# Neural-network predictions

| crystal | method | remark | φBn [eV] |
|---|---|---|---|
| RuB2 on AlSb(001) | ML-r2SCAN with HSE06 band edges | this method failed a lab check | 0.89 |
| interface between Sc3In and InAs(110) | ML-r2SCAN with HSE06 band edges | this method failed a lab check | -0.55 |
| interface between TiP and Si(100), with Mg segregated at the interface | ML-r2SCAN with HSE06 band edges | this method failed a lab check | 0.36 |
| interface between Fe5Si3 and Si(100), with Zr segregated at the interface | ML-r2SCAN with HSE06 band edges | this method failed a lab check | 0.43 |
| interface between Re3B and c-BN(110) | ML-r2SCAN with HSE06 band edges | this method failed a lab check | 3.04 |
| interface between AuSb2 and F-terminated diamond(110) | ML-r2SCAN with HSE06 band edges | this method failed a lab check | 0.91 |
| interface between Ir2P and SiGe(110) | ML-r2SCAN with HSE06 band edges | this method failed a lab check | 0.71 |
| interface between Au2Pb and 3C-SiC(110) | ML-r2SCAN with HSE06 band edges | this method failed a lab check | 0.52 |
| ScAg on AlGaSb2(110) | ML-r2SCAN with HSE06 band edges | this method failed a lab check | 0.26 |
| interface between V2B3 and Si(100), with Pd segregated at the interface | ML-r2SCAN with HSE06 band edges | this method failed a lab check | 0.62 |
| HfSn on diamond(110) | ML-r2SCAN with HSE06 band edges | this method failed a lab check | 4.29 |
| interface between Nb3Ga and H-terminated diamond(100) | ML-r2SCAN with HSE06 band edges | this method failed a lab check | 4.87 |
| interface between ScSe and Ge(111) | ML-r2SCAN with HSE06 band edges | this method failed a lab check | 0.57 |
| interface between TiAl and GaN(0001) | ML-r2SCAN with HSE06 band edges | this method failed a lab check | 0.54 |
| interface between TiPt8 and 6H-SiC(0001) | ML-r2SCAN with HSE06 band edges | this method failed a lab check | 1.73 |
| interface between Mg2La and AlN(000-1) | ML-r2SCAN with HSE06 band edges | this method failed a lab check | 1.93 |